Machine-learning estimates, not calculations

{"formula": "4H-SiC", "case": "C-vacancy-assisted migration of C-site Sn, -2 charge state", "xc": "surrogate HSE06 hybrid DFT", "migration barrier [eV]": 4.7}
{"formula": "Ge", "sg": "Fd-3m", "case": "Ta migration by the interstitial mechanism, diamond-cubic, charge 0", "xc": "surrogate r2SCAN meta-GGA", "migration barrier [eV]": 1.81}